Sc4InGeN (Cmcm) was studied in ML-DFT (r2SCAN), where its imaginary part of the interband dielectric function at 3 eV equals 11.5. In5CoLa (No. 123) was studied in ML-DFT (r2SCAN), where its imaginary part of the interband dielectric function at 3 eV equals 14.7. AuCuRhY (No. 47) was studied in ML-DFT (r2SCAN), where its imaginary part of the interband dielectric function at 3 eV equals 16.3. Within ML-DFT (r2SCAN), NiTm2Si3 (No. 191) is found to have an imaginary part of the interband dielectric function at 3 eV of 12.9. Within ML-DFT (r2SCAN), Ga8AuCu5 (C2/m) is found to have an imaginary part of the interband dielectric function at 3 eV of 11.0. Within ML-DFT (r2SCAN), Au12In6Ir (R-3) is found to have an imaginary part of the interband dielectric function at 3 eV of 8.8. Within ML-DFT (r2SCAN), SrLa3Zn12Ru4 (Pm-3m) is found to have an imaginary part of the interband dielectric function at 3 eV of 11.9. Within ML-DFT (r2SCAN), Ru2RhAl3 (P4/mmm) is found to have an imaginary part of the interband dielectric function at 3 eV of 11.0. Within ML-r2SCAN+rVV10, PtSbS4 (No. 12) is found to have an imaginary part of the interband dielectric function at 3 eV of 13.1. Au4Pt (No. 65) was studied in ML-DFT (r2SCAN), where its imaginary part of the interband dielectric function at 3 eV equals 9.5. Mo2Tc5Ge2 (Cmcm) was studied in ML-DFT (r2SCAN), where its imaginary part of the interband dielectric function at 3 eV equals 28.5. Ta2Fe3Co (P63/mmc) was studied in ML-DFT (r2SCAN), where its imaginary part of the interband dielectric function at 3 eV equals 19.2. Y2PdZn7 (P2/m) was studied in ML-DFT (r2SCAN), where its imaginary part of the interband dielectric function at 3 eV equals 8.1. Zr4As3 (No. 220) was studied in ML-DFT (r2SCAN), where its imaginary part of the interband dielectric function at 3 eV equals 9.9. Within ML-DFT (r2SCAN), Rh2BGe (No. 26) is found to have an imaginary part of the interband dielectric function at 3 eV of 16.4. Within ML-DFT (r2SCAN), TiCr2Mn (F-43m) is found to have an imaginary part of the interband dielectric function at 3 eV of 21.4.